Estimates, from a fitted model

ML-estimated highest phonon frequency [cm-1]:
Fe2Pd2Se2OF2 | 530
Li2AsSe3 | 360
Eu3PN | 320
K2NiP2H6O8 | 2700
PtTe4Au (P2/c) | 170
selenium disulfide | 430
Tl2SiTe3 (P-1) | 400
orthorhombic Ho2CrO6 (No. 29) | 890
CoF0.8Cl1.2 (P42/mnm) | 450
CuPt3O6 | 700
Si2Ru | 490
CuK4Pb2(ClO2)2 (P4mm) | 670
CsPdC2 | 2100
Ba4RhTi3O12 | 760
Cd3BPO7 | 1300
SbTe | 160
Cd0.29Zn0.71Se | 220
K2TiTe3O12 | 870
monoclinic MgTe2F (No. 14) | 320
S3W (Cmmm) | 520
Cs2AgBiF6 | 440
H0.072Cs0.528Ba0.4Nb0.5Ti0.5O3 | 1100
Fe7Gd3O15 | 740
Cs2ZnC2 | 1500
Ag3TeO3Cl | 600
SmFO | 470
BiSeCl (P3m1) | 220
Ge0.25Ti0.75O2 | 840
ErZr3VS10 | 390
KAg(CO)2 | 1800
Zr0.9296Ti0.0808Hf0.0097Si0.9709P0.0073O4 | 1000
PdPtS2 | 450